{"formula": "NaCrCl3", "sg": "#2", "xc": "ML-r2SCAN+U+rVV10 and HSE06", "ε(0)": 6.25}
{"formula": "CoFe2Te3", "sg": "#44", "xc": "ML-DFT-r2SCAN", "ε(0)": 13.1}
{"formula": "Sc4Ta2O9", "sg": "#165", "xc": "ML-r2SCAN+U, with HSE06's ε∞", "ε(0)": 20.2}
{"formula": "Bi2O2(SeO3)", "sg": "P1", "xc": "ML-DFT-r2SCAN", "ε(0)": 32.1}
{"formula": "Ca4InPuO8", "sg": "#65", "xc": "ML-r2SCAN and HSE06", "ε(0)": 13.5}
{"formula": "Sm2MnGeO6", "sg": "#146", "xc": "ML-r2SCAN+U and HSE06", "ε(0)": 18.9}
{"formula": "Tl3InSb2Te2O4", "sg": "#10", "xc": "ML-DFT-r2SCAN", "ε(0)": 63.7}
{"formula": "Ca2HoSbO6", "sg": "#14", "xc": "ML-DFT-r2SCAN", "ε(0)": 17.8}